Estimated by a model fitted to DFT

We ran ML-estimated r2SCAN+rVV10 on the β-NaFeO2-structured LiGaO2 (010)–Pd (001) interface (remark: this method failed a lab check: a work of adhesion's change between two substrates) and found that its W_sep is 1.49 J/m2.
We ran ML-estimated r2SCAN+rVV10 on K2S (111) grown on Na2PtO2 (011) and found that its W_sep is 0.5 J/m2.
When P63/mmc MoSe2(0001) on R-3m RbErS2(0001) is calculated with ML-estimated r2SCAN+rVV10, the W_sep is 0.25 J/m2.
We ran ML-estimated r2SCAN+rVV10 on Li(110) on AlF3(10−10) (rhombohedral trifluoride structure) (remark: this method failed a lab check: a work of adhesion's change between two substrates) and found that its W_sep is 1.54 J/m2.
We ran ML-estimated r2SCAN+rVV10 on CdP2 (010) grown on RbI (100) and found that its W_sep is 0.44 J/m2.
We ran ML-estimated r2SCAN+rVV10 on Pd7Se4 (110) grown on Ti2InN (0001) and found that its W_sep is 4.3 J/m2.
When Pm-3m TmIn3(100) on P63/mmc Zr(0001) is calculated with ML-estimated r2SCAN+rVV10, the W_sep is 2.97 J/m2.
When LaRu2 (110) grown on YIr2 (110) is calculated with ML-estimated r2SCAN+rVV10, the W_sep is 4.41 J/m2.
We ran ML-estimated r2SCAN+rVV10 on PtGe2 (101) grown on KCl (110) (remark: this method failed a lab check: work of separation) and found that its W_sep is 0.4 J/m2.
When V3Sn (100) grown on monoclinic BiVO4 (110) is calculated with ML-estimated r2SCAN+rVV10 (remark: this method failed a lab check: work of separation), the W_sep is 2.07 J/m2.
When R-3c NdAlO3(01-12) on I-4 Cu2ZnSnS4(001) is calculated with ML-estimated r2SCAN+rVV10, the W_sep is 1.6 J/m2.
When Ga2AsP (100) [zincblende (110)] grown on Bi2SiO5 (100) is calculated with ML-estimated r2SCAN+rVV10, the W_sep is 1.34 J/m2.
We ran ML-estimated r2SCAN+rVV10 on the MnP-structured PdSi (011)–Cr (110) interface (remark: this method has passed no lab check, and failed one on pairs that react) and found that its W_sep is 3.28 J/m2.
When the berlinite-structured AlPO4 (10−12)–TiN (001) interface is calculated with ML-estimated r2SCAN+rVV10 (remark: this method failed a lab check: a work of adhesion's change between two substrates), the W_sep is 0.69 J/m2.
We ran ML-estimated r2SCAN+rVV10 on Nb3Te (111) grown on hexagonal ZnS (10-10) (remark: this method failed a lab check: work of separation) and found that its W_sep is 1.97 J/m2.
We ran ML-estimated r2SCAN+rVV10 on Au (111) grown on NbSi2 (10-10) and found that its W_sep is 2.61 J/m2.
We ran ML-estimated r2SCAN+rVV10 on BaMoO3 (110) grown on Ir (110) and found that its W_sep is 2.15 J/m2.
We ran ML-estimated r2SCAN+rVV10 on Zr5Te4 (100) grown on BaF2 (111) (remark: this method failed a lab check: work of separation) and found that its W_sep is 0.5 J/m2.
When Pmn21 AgCu2PS4(010) on Pnma MoO3(100) is calculated with ML-estimated r2SCAN+rVV10, the W_sep is 0.23 J/m2.
We ran ML-estimated r2SCAN+rVV10 on YSb (100) grown on GaSb (110) (remark: this method failed a lab check: work of separation) and found that its W_sep is 0.58 J/m2.
When Ta3AlC2 (0001) grown on Cr3C2 (101) is calculated with ML-estimated r2SCAN+rVV10, the W_sep is 5.13 J/m2.
When Fm-3m PrH2(110) on F-43m InSb(110) is calculated with ML-estimated r2SCAN+rVV10 (remark: this method failed a lab check: work of separation), the W_sep is 1.12 J/m2.
When Cmc21 Rb2S3(110) on Fm-3m GeTe(111) is calculated with ML-estimated r2SCAN+rVV10, the W_sep is 0.45 J/m2.
We ran ML-estimated r2SCAN+rVV10 on TaSb2 (20-1) grown on NiB (110) and found that its W_sep is 2.05 J/m2.